Machine-learning estimates, not calculations

## Ca<sub>2</sub>Si(100) on a Si<sub>2</sub>N<sub>2</sub>O(010) substrate
ML-r2SCAN+rVV10 results
work of separation: 2.57 J/m²

## Ni(111)/rock salt-type ZrC(110) stack
ML-r2SCAN+rVV10 results
remark: this method has passed no lab check, and failed one on pairs that react
work of separation: 4.45 J/m²